Provenance: each value below was estimated by a machine-learned model emulating the named method, and none was calculated or measured. Some random noise has been added.

Note that the estimated HSE06 association energy (neutral pair from neutral constituents, positive = bound) for a vacancy of Ga next to Na on Ga's site in zinc-blende GaP (F-43m) is about 0.74 eV.
The binding energy (energy released on pairing) for neutral defects that estimated HSE06 assigns to the hydrogen–silicon complex (H_i–Si_La) in rhombohedral perovskite LaAlO3 is 3.09 eV.
Note on one copper atom in an interstitial position at the interface that Si(100) forms with ScZn (remark: an idealized interface): interfacial dopant segregation energy with estimated r2SCAN is -1.58 eV.
Density functional theory with estimated HSE06 puts the binding energy Eb for neutral pair from neutral constituents (energy cost of separating the pair) for the (Ge_Zn + Hᵢ) complex in zincblende ZnS at about 2.4 eV.
Note that the estimated r2SCAN minimum segregation energy (interface minus semiconductor interior, at the most favourable site) for a substitutional carbon atom in the interfacial region of La5Si3/Si(100) (remark: an idealized interface) is about -0.83 eV.
The minimum segregation energy (interface minus semiconductor interior, at the most favourable site) for a single silver interstitial at the buried interface of Pd2Ge-covered Ge(111) (remark: an idealized interface), according to estimated r2SCAN, is -1.7 eV.
Density functional theory with estimated r2SCAN+rVV10 puts the interfacial work of separation for the Sb(0001)/V-terminated SrVO3(001) boundary decorated with chlorine at 2.33 monolayer coverage (remark: this method has passed no lab check, and failed one on pairs that react) at about 1.5 J m-2.
The estimated HSE06 functional places the pairwise binding energy for a pair of adjacent defects in 1L MoS2 comprising a single tellurium atom replacing S and one sodium atom adsorbed on the sheet (remark: all defects neutral) at about 0.3 eV.
For reference, the estimated r2SCAN segregation energy per dopant atom for antimony occupying one Ge site at the plane of contact between Bi and Ge(100) (remark: an idealized interface) is -0.8 eV.
For the relaxed adhesion energy (work per area to split the interface, minimized over which surface keeps the impurity) of Cu(111) deposited over 8.1e14 boron atoms per square centimetre on Li2SiO3(100) (remark: not checked against measurements), estimated r2SCAN yields about 0.7 J m-2.
For tin at a site normally held by Ge placed at the Zn (hcp)-on-Ge(100) interface (remark: an idealized interface), the energy of segregation (dopant at the optimal interface site minus dopant in the semiconductor) expected from estimated r2SCAN is -0.45 eV.
The binding energy for neutral defects (energy cost of separating the pair) for nitrogen-site hydrogen paired with boron-site tin (H(N)–Sn(B)) in hexagonal BN, according to estimated HSE06, is about 7.55 eV.
With estimated HSE06, the binding energy (positive if they attract) (between neutral defects) for the Liᵢ-Alᵢ associate in tetragonal germanium dioxide is about 0.53 eV.
In the estimated HSE06 description of the Cu-Cr pair (Cu_La–Cr_i) in rhombohedral AlLaO3 (R-3c, no. 167), the association energy (> 0 is attractive) for neutral pair from neutral constituents is 7.0 eV.
Within estimated r2SCAN, the interface segregation energy (lowest-energy interface site minus semiconductor bulk site) for one sodium atom in an interstitial position in the interfacial region of a-Sn0.6Zn0.4O1.6/Si(100) (remark: an idealized interface; a learned potential made the glass) comes to -3.57 eV.
System: the a-Hf0.9Si0.1O1.45N0.36/SiGe(100) interface with an interstitial nickel atom (remark: an idealized interface; a learned potential made the glass); functional: estimated r2SCAN; segregation energy (minimum dopant energy over interface sites minus its energy within the semiconductor): about -0.02 eV.
In the estimated HSE06 description of a Mg_Ga-Se_As pair in gallium arsenide, the binding energy (positive if they attract) (between neutral defects) is about 1.7 eV.
Property: segregation energy (negative when the best interface site is more stable than a site inside the semiconductor); system: the Lu5Si3/Si(100) heterointerface hosting a single iron interstitial (remark: an idealized interface); estimated r2SCAN value: -2.7 eV.
